Surrogate-model predictions

crystal; method; remark; work of separation [J/m^2]
film of CoAl(110) on CrB-type YSi(010); ML-r²SCAN+rVV10; this method has passed no lab check, and failed one on pairs that react; 2.46
film of Re(0001) on rutile-type IrO₂(101); ML-r²SCAN+rVV10; this method has passed no lab check, and failed one on pairs that react; 3.98
P63/mmc Hf2S(0001) on P-6m2 ZrTe(11-20); ML-r²SCAN+rVV10; -; 2.47
R-3m Ba2NF(01-12) on Fm-3m ThO2(111); ML-r²SCAN+rVV10; -; 0.34
rhombohedral RbLaS₂(101̄4) covered by rhombohedral PdCoO₂(0001); ML-r²SCAN+rVV10; this method failed a lab check: work of separation; 1.92
P3121 IrGe4(10-11) on Fm-3m CoSi2(111); ML-r²SCAN+rVV10; -; 2.3
La(111) on Ga-ended Ti2GaC(0001) (211 MAX structure); ML-r²SCAN+rVV10; this method has passed no lab check, and failed one on pairs that react; 2.72
monoclinic LuTaO₄(111̄) covered by monoclinic ScTaO₄(111̄); ML-r²SCAN+rVV10; -; 2.35